Properties predicted by machine learning for possibly hypothetical materials (not first-principles results).

[ML-HSE06 with spin–orbit coupling] InGaAs (50% In)/InAs heterostructure, strained to InP (001) (remark: this method failed a lab check): conduction band discontinuity ΔEc (positive if higher in InAs) = -0.2 eV
[ML-HSE06 with spin–orbit coupling] GaAsSb (81.25% Sb)/GaAsSb (75% Sb) heterostructure, strained to GaSb (001) (remark: this method failed a lab check): valence band discontinuity ΔEv (positive if higher in GaAs0.1875Sb0.8125) = 0.0 eV
[an ML model of a learned potential] amorphous Sb57Ta30Y10Sc3 oxynitride with 31% N: mass density = 6.0 g/cc
[ML-r²SCAN+U and HSE06] Rb13Fe17O32 in P1, no. 1: optical permittivity ε_opt = 3.4
[ML-r²SCAN+rVV10] K2CoCrS4 in Fddd: effective mass of holes = 2.7 m0
[ML-DFT-r2SCAN] fcc Au, dilute-limit Co incorporation: heat of solution ΔH_sol from the pure element = 0.6 eV
[ML-DFT-r2SCAN] Ni in Fd-3m, dilute Al solute: heat of solution ΔH_sol from the pure element = -1.5 eV
[ML-r²SCAN+rVV10] Ge2Bi2S5 in P-3m1, no. 164, neutral S vacancy (V_S), sulfur-rich environment: defect formation energy = 1.5 eV